A fitted model's guesses for real and hypothetical materials (not simulated directly):

With ML-r2SCAN, we obtain for amorphous SiO2/HfO2 with an oxide layer of 75% W and 25% Lu (remark: a learned potential made the glass; this method failed a lab check; the HfO2 is largely crystalline) a change in threshold voltage of -0.12 V.
With ML-r2SCAN, we obtain for a-SiO2/a-HfO2 (oxide layer: 50% Gd + 50% W) (remark: a learned potential made the glass; this method failed a lab check; the HfO2 is largely crystalline) a change in threshold voltage of -0.25 V.